Rough figures, taken from calculations and perturbed at random

We ran approximate HSE06 on In on Hf's site next to Mg on Hf's site in monoclinic HfO2 in P21/c (remark: the host may rearrange around In_Hf–Mg_Hf(0)) and found that its transition level above valence band (0/-1) is 1.21 eV.